Values estimated by a neural network (not first-principles results)

Q: What does ML-r²SCAN give for amorphous SiO2/HfO2 with an oxide layer of 50% Li and 50% P (remark: a learned potential made the glass; this method failed a lab check; the HfO2 is largely crystalline)?
A: The threshold voltage shift is -0.735 V.